At the ML-DFT-r2SCAN level, monoclinic Mg2CoGa3 intermetallic in Cm shows an elastic constant (C13) of 45 GPa.
According to ML-r²SCAN+U, monoclinic strontium indium tantalum oxide Sr2InTaO6 in P2_1/c (at 300 K) has a heat capacity weighted anharmonic linewidth percent of frequency of 2.60.
According to ML-DFT-r2SCAN, tetragonal NbRh5Mg intermetallic in P4/mmm has a states at Fermi level of 0.80 per eV per atom.
According to ML-r²SCAN+rVV10, orthorhombic magnesium indium phosphide Mg3InP3 in Pnma (at 300 K) has a median speed (heat carriers) of 2.55 km/s.